These calculated values have been blurred a little, so none is exact

monoclinic hafnium oxide, Sr_{Hf}–Li_{i} center by approximate hybrid DFT (HSE06) -> binding energy of the complex for Sr_{Hf}^2- + Li_{i}^+ -> (Sr_{Hf}–Li_{i})^- (energy cost of separating the pair) 0.9 eV
4H-silicon carbide, P_{C}–Vac_{Si} center by approximate hybrid DFT (HSE06) (remark: P_C–v_Si can rearrange into a lower defect) -> trap level E_t − E_v (3−/2−) 2.43 eV